ML-r²SCAN with HSE06 band edges predicts that the Cs vacancy (V_Cs) in ordered Cs₀.₅Li₀.₅Al₂SbTe₂ in No. 1 (at the allowed chemical potentials that minimize its formation energy) (remark: further charges may be stable) has a formation energy with Fermi level in mid gap of 0.33 eV.
ML-r²SCAN gives Pr₄AuCl₂Sb in No. 187 a plasma frequency of 2.16 eV.
ML-DD-RSH-CAM predicts that the Se vacancy (Vac_Se) in VIrSe in No. 198 (remark: further charges may be stable) has a transition level above valence band (+1/0) of 0.51 eV.
ML-r²SCAN with HSE06 band edges predicts that a ScIr₂/Si (110) Schottky contact, with O segregated at the interface (remark: this method failed a lab check) has an electron barrier of 0.54 eV.